{"compound": "non-crystalline 66.2HfO₂–13.1Ta₂O₅–11.9B₂O₃–8.8ZrO₂ (mol%)", "method": "ML-r2SCAN with HSE06's shift", "remark": "a learned potential made the glass; this method failed a lab check", "predicted Tauc gap [eV]": 5.0}
{"compound": "non-crystalline 65ZrO₂–17SiO₂–11HfO₂–7TiO₂ (mol%)", "method": "ML-r2SCAN with HSE06's shift", "remark": "a learned potential made the glass; this method failed a lab check", "predicted Tauc gap [eV]": 4.7}
{"compound": "non-crystalline 60.2Nb₂O₅–25.4TiO₂–9.3La₂O₃–5.1SiO₂ (mol%)", "method": "ML-r2SCAN with HSE06's shift", "remark": "a learned potential made the glass; this method failed a lab check", "predicted Tauc gap [eV]": 4.2}
{"compound": "amorphous Sb74Te26", "method": "ML-r2SCAN with HSE06's shift", "remark": "a learned potential made the glass; this method failed a lab check", "predicted Tauc gap [eV]": 0.3}
{"compound": "non-crystalline In₃₆As₂₂Te₄₂", "method": "ML-r2SCAN with HSE06's shift", "remark": "a learned potential made the glass; this method failed a lab check", "predicted Tauc gap [eV]": 0.6}
{"compound": "non-crystalline 27.4Nb₂O₅–38.2HfO₂–34.4TiO₂ (mol%)", "method": "ML-r2SCAN with HSE06's shift", "remark": "a learned potential made the glass; this method failed a lab check", "predicted Tauc gap [eV]": 4.2}
{"compound": "non-crystalline 68.4HfO₂–28.9Al₂O₃–2.6P₂O₅ (mol%)", "method": "ML-r2SCAN with HSE06's shift", "remark": "a learned potential made the glass; this method failed a lab check", "predicted Tauc gap [eV]": 5.7}
{"compound": "non-crystalline 98SiO₂–2Y₂O₃ (mol%)", "method": "ML-r2SCAN with HSE06's shift", "remark": "a learned potential made the glass; this method failed a lab check", "predicted Tauc gap [eV]": 7.3}
{"compound": "non-crystalline Si₀.₆₆La₀.₃₄O₀.₆₆₃N₀.₇₇₈", "method": "ML-r2SCAN with HSE06's shift", "remark": "a learned potential made the glass; this method failed a lab check", "predicted Tauc gap [eV]": 4.2}
{"compound": "non-crystalline In₂₆Te₆₆Se₈", "method": "ML-r2SCAN with HSE06's shift", "remark": "a learned potential made the glass; this method failed a lab check", "predicted Tauc gap [eV]": 0.8}
{"compound": "non-crystalline 75.8SiO₂–19.9B₂O₃–4.3Al₂O₃ (mol%)", "method": "ML-r2SCAN with HSE06's shift", "remark": "a learned potential made the glass; this method failed a lab check", "predicted Tauc gap [eV]": 7.9}
{"compound": "amorphous In69Mg24Hf7 oxide", "method": "ML-r2SCAN with HSE06's shift", "remark": "a learned potential made the glass; this method failed a lab check", "predicted Tauc gap [eV]": 2.5}
{"compound": "amorphous Ni40Zr26Si26Y8 oxide", "method": "ML-r2SCAN with HSE06's shift", "remark": "a learned potential made the glass; this method failed a lab check", "predicted Tauc gap [eV]": 5.0}
{"compound": "non-crystalline Al₀.₈₁Si₀.₁₉O₀.₅₇₈N₀.₆₇₈", "method": "ML-r2SCAN with HSE06's shift", "remark": "a learned potential made the glass; this method failed a lab check", "predicted Tauc gap [eV]": 4.5}
{"compound": "non-crystalline As₁₅Ga₂₀In₁₆Se₄₉", "method": "ML-r2SCAN with HSE06's shift", "remark": "a learned potential made the glass; this method failed a lab check", "predicted Tauc gap [eV]": 1.3}
{"compound": "non-crystalline 66.7B₂O₃–13.5Al₂O₃–19.8BaO (mol%)", "method": "ML-r2SCAN with HSE06's shift", "remark": "a learned potential made the glass; this method failed a lab check", "predicted Tauc gap [eV]": 7.1}
{"compound": "amorphous Fe62Pd38 oxide", "method": "ML-r2SCAN with HSE06's shift", "remark": "a learned potential made the glass; this method failed a lab check", "predicted Tauc gap [eV]": 3.4}
{"compound": "amorphous As33Al28Te21Se18", "method": "ML-r2SCAN with HSE06's shift", "remark": "a learned potential made the glass; this method failed a lab check", "predicted Tauc gap [eV]": 1.4}
{"compound": "non-crystalline Si₈Te₇₀S₂₂", "method": "ML-r2SCAN with HSE06's shift", "remark": "a learned potential made the glass; this method failed a lab check", "predicted Tauc gap [eV]": 0.6}
{"compound": "non-crystalline 58.8SiO₂–24.6TeO₂–7La₂O₃–9.6ZnO (mol%)", "method": "ML-r2SCAN with HSE06's shift", "remark": "a learned potential made the glass; this method failed a lab check", "predicted Tauc gap [eV]": 4.5}
{"compound": "amorphous Ta78W22 oxide", "method": "ML-r2SCAN with HSE06's shift", "remark": "a learned potential made the glass; this method failed a lab check", "predicted Tauc gap [eV]": 4.2}
{"compound": "amorphous Ti47Fe37Nb16 oxide", "method": "ML-r2SCAN with HSE06's shift", "remark": "a learned potential made the glass; this method failed a lab check", "predicted Tauc gap [eV]": 3.9}
{"compound": "non-crystalline Ag₁₀O₉₀", "method": "ML-r2SCAN with HSE06's shift", "remark": "a learned potential made the glass; this method failed a lab check", "predicted Tauc gap [eV]": 3.3}
{"compound": "non-crystalline 66.7GeO₂–23.5Bi₂O₃–9.9BaO (mol%)", "method": "ML-r2SCAN with HSE06's shift", "remark": "a learned potential made the glass; this method failed a lab check", "predicted Tauc gap [eV]": 4.0}
{"compound": "amorphous Al5Na91S4", "method": "ML-r2SCAN with HSE06's shift", "remark": "a learned potential made the glass; this method failed a lab check", "predicted Tauc gap [eV]": 1.9}
{"compound": "non-crystalline Y₀.₅₄Nb₀.₃₅Sr₀.₁₁O₁.₃₀₅N₀.₃₂₆", "method": "ML-r2SCAN with HSE06's shift", "remark": "a learned potential made the glass; this method failed a lab check", "predicted Tauc gap [eV]": 3.7}
{"compound": "amorphous Zr44P39B17 oxide", "method": "ML-r2SCAN with HSE06's shift", "remark": "a learned potential made the glass; this method failed a lab check", "predicted Tauc gap [eV]": 5.6}
{"compound": "amorphous Ge38Si31Se31", "method": "ML-r2SCAN with HSE06's shift", "remark": "a learned potential made the glass; this method failed a lab check", "predicted Tauc gap [eV]": 0.9}
{"compound": "non-crystalline As₁₅Y₄Sb₃Te₇₈", "method": "ML-r2SCAN with HSE06's shift", "remark": "a learned potential made the glass; this method failed a lab check", "predicted Tauc gap [eV]": 0.6}
{"compound": "non-crystalline Sb₁₉Ge₁₂S₅₁Te₁₈", "method": "ML-r2SCAN with HSE06's shift", "remark": "a learned potential made the glass; this method failed a lab check", "predicted Tauc gap [eV]": 1.4}
{"compound": "non-crystalline 88.3HfO₂–11.7B₂O₃ (mol%)", "method": "ML-r2SCAN with HSE06's shift", "remark": "a learned potential made the glass; this method failed a lab check", "predicted Tauc gap [eV]": 5.6}
{"compound": "non-crystalline Ge₄₀Ta₆₀", "method": "ML-r2SCAN with HSE06's shift", "remark": "a learned potential made the glass; this method failed a lab check", "predicted Tauc gap [eV]": 2.7}